Machine-learning estimates, not calculations

Within ML-estimated DFT-HSE06, In on Zn's site next to Ti on Zn's site in wurtzite ZnO in P63mc is found to have a binding energy for In_Zn^{•} + Ti_Zn^{•} → (In_Zn-Ti_Zn)^{••} (energy cost of separating the pair) of -0.46 eV.
The complex formed by a Zn dopant on a C site and a Ge dopant on a Si site in 4H-SiC in P6_3mc, no. 186 was studied in ML-DFT-HSE06, where its binding energy for Ge_Si^{×} + Zn_C^{••} → (Ge_Si-Zn_C)^{••} (energy cost of separating the pair) equals 0.16 eV.